According to ML-HSE06, the (10-11) surface of La4BS2F11 [R-3m] (from the bulk band edges) has an ionisation energy of 6.82 eV.

According to ML-r2SCAN, a BaSi₂O₂Br₂(010) slab [Pbcn] (from the bulk band edges) has an ionisation energy of 5.40 eV.

According to ML-r2SCAN, the (100) surface of MgSiSb2 [Pna21] (from the bulk band edges) has an ionisation energy of 4.90 eV.

At the ML-r2SCAN level, a MgHfN₂(213̄4) slab [R3̄m] (from the bulk band edges) shows an ionisation energy of 4.36 eV.

According to ML-r2SCAN+U, the (001) surface of CrSO4 [Cmcm] (from the bulk band edges) has an ionisation energy of 5.17 eV.

According to ML-r2SCAN, a CaCl₂F₈(211̄) slab [C2/m] (from the bulk band edges) has an ionisation energy of 8.49 eV.

At the ML-HSE06 level, the (20-1) surface of RbAgSiTe3 [C2/m] (from the bulk band edges) shows an ionisation energy of 4.47 eV.

At the ML-HSE06 level, a LiScAuAl(331) slab [F4̄3m] (from the bulk band edges) shows an ionisation energy of 3.68 eV.

At the ML-r2SCAN+U level, a K₂RbNiF₆(110) slab [I4/mmm] (from the bulk band edges) shows an ionisation energy of 5.49 eV.

At the ML-r2SCAN level, the (001) surface of CaMg2OsH8 [P42/mmc] (from the bulk band edges) shows an ionisation energy of 4.94 eV.

At the ML-HSE06 level, a K₂NaRuF₆(100) slab [P2₁/c] (from the bulk band edges) shows an ionisation energy of 5.24 eV.

At the ML-HSE06 level, a SiCO₄(114) slab [I4̄] (from the bulk band edges) shows an ionisation energy of 11.32 eV.

According to ML-r2SCAN, a NaLi₃O₂(110) slab [P4₂/mnm] (from the bulk band edges) has an ionisation energy of 3.83 eV.

At the ML-HSE06 level, a KNa₂P(331) slab [Fm3̄m] (from the bulk band edges) shows an ionisation energy of 2.50 eV.

At the ML-r2SCAN level, an AlSi₂₃C₂₃N(011̄2) slab [P3m1] (from the bulk band edges) shows an ionisation energy of 5.66 eV.

At the ML-HSE06 level, a magnesium tin nitride(310) slab [I4̄2d] (from the bulk band edges) shows an ionisation energy of 5.92 eV.